Surrogate-model predictions (not calculations)

* Ba₂Mn(BO₃)₂ (space group C2/m): ML-r²SCAN+U slope of ln(magnetic moment) vs. ln(volume) 0.03
* Ba3NiSi3 (space group Imm2): ML-DFT-r2SCAN slope of ln(magnetic moment) vs. ln(volume) 1.45
* MgMnGe₂O₆ (space group C2/c): ML-r²SCAN+U slope of ln(magnetic moment) vs. ln(volume) 0.04
* GeIrB₄ (space group P6/mmm): ML-DFT-r2SCAN slope of ln(magnetic moment) vs. ln(volume) 1.92
* Re₂VO₅ (space group C2/c): ML-r²SCAN+U slope of ln(magnetic moment) vs. ln(volume) 0.81
* Ba3BiSb6Ir3Au4 (space group C2/m): ML-r²SCAN+rVV10 slope of ln(magnetic moment) vs. ln(volume) 2.60
* Sr₂Li₃Ir₃O₁₀ (space group Cc): ML-DFT-r2SCAN slope of ln(magnetic moment) vs. ln(volume) 0.68
* HfTh₂V₆O₁₅ (space group C2/c): ML-r²SCAN+U slope of ln(magnetic moment) vs. ln(volume) 0.26
* C₁₀H₁₁CoPO₈ (space group P2₁): ML-r²SCAN+rVV10 slope of ln(magnetic moment) vs. ln(volume) -0.02
* CuTa2F12 (space group P-1): ML-r²SCAN+rVV10 slope of ln(magnetic moment) vs. ln(volume) -0.01
* Cu₂Gd₃TiS₈ (space group R3̄m): ML-DFT-r2SCAN slope of ln(magnetic moment) vs. ln(volume) 0.06
* Ag₁₈Bi₅RuSe₁₈ (space group P1): ML-r²SCAN+rVV10 slope of ln(magnetic moment) vs. ln(volume) 0.75